Machine-learning estimates, not calculations

Si-I, Pd on the Si sublattice next to the In-on-Si substitution by ML-HSE06 -> charge-neutral pair binding energy 1.21 eV
cuprite Cu2O, substitutional scandium on the copper sublattice paired with a missing copper atom by surrogate HSE06 -> energy gain upon Sc_Cu(+2) + v_Cu(-1) → Sc_Cu–v_Cu(+1) 1.66 eV
low quartz (SiO2), C on Si's site next to Ga on O's site by estimated HSE06 -> stabilization energy of the pair in C_Si(0) + Ga_O(0) → C_Si–Ga_O(0) 2.71 eV
zinc-blende GaSb in F-43m, Sr_Ga substitutional defect paired with Sc substituting for Ga at nearest-neighbour distance by ML-estimated HSE06 -> binding energy for E_F pinned at the conduction band's bottom -0.02 eV
alpha-Al2O3, Be_i defect adjacent to the C interstitial by ML-HSE06 -> binding energy (positive if they attract) (Be_i(+2) + C_i(0) → Be_i–C_i(+2)) 1.14 eV
tungstenite (WS2) in P63/mmc, N_S-Ti_W complex by ML-predicted HSE06 -> binding energy with pair and constituents neutral 0.26 eV
rhombohedral LaAlO3 in R-3c, nearest-neighbour configuration of an interstitial Be atom and substitutional Sn on the La site by surrogate HSE06 -> binding energy (positive if they attract) (Fermi level at the valence band's top) 0.34 eV
rutile (TiO₂), Fe atom occupying a Ti lattice site complexed with an interstitial vanadium atom by ML-predicted hybrid DFT (HSE06) -> Eb (Fermi level at the host's own trapped hole's level, positive if bound) 0.04 eV
4H-SiC in P63mc, nearest-neighbour configuration of C on the Si sublattice and one La atom in place of a host C atom by estimated HSE06 -> complex binding energy, C_Si(0) + La_C(-1) → C_Si–La_C(-1) 2.2 eV
bixbyite Sc2O3, Ti_Sc substitutional defect next to one Si atom in place of a host Sc atom by ML-estimated HSE06 -> complex binding energy for total charge -1 0.32 eV
zinc-blende GaP in F-43m, C_Ga-Mg_Ga pair by surrogate HSE06 -> binding energy (positive if they attract) (between neutral defects) 2.23 eV
monoclinic HfO2 in P21/c, 1NN complex of an interstitial Cu atom with interstitial Cu by ML-HSE06 -> binding energy with the Fermi level at the host's own trapped hole's level -1.6 eV
monoclinic Ga2O3, N_O-O_i complex by estimated HSE06 -> binding energy of the pair in charge state 0 0.65 eV
zinc-blende AlAs, one S atom in place of a host As atom with an interstitial Na atom as its nearest neighbour by ML-predicted HSE06 -> E_B (neutral) 0.13 eV
Si2N2O in Cmc21, extra, interstitial beryllium atom beside phosphorus on the nitrogen site by ML-predicted HSE06 -> binding energy of the +2 complex 0.44 eV
cubic ZnSe, Hf_Zn substitutional defect immediately neighbouring Ga occupying one Zn site by ML-HSE06 -> reaction energy gain for Ga_Zn(+1) + Hf_Zn(+2) → Ga_Zn–Hf_Zn(+3) -0.56 eV